Estimates, from a fitted model

For each compound: ML-estimated heat of formation [eV/atom]; ML-estimated Debye temperature [kelvins]; ML-estimated linear thermal expansion coefficient [10⁻⁶/K]
ErSbO4: -2.70, 420, 6.8
Ta2.9Sb1.1: -0.23, 270, 7.5
Ge2I3S2Sb: -0.30, 140, 21
SSiRh: -0.70, 510, 8
Na3InO3: -1.71, 370, 20
NdTe13: -0.23, 160, 19
MnCdO4 (P-1): -1.27, 300, 13
InZn: -0.04, 170, 31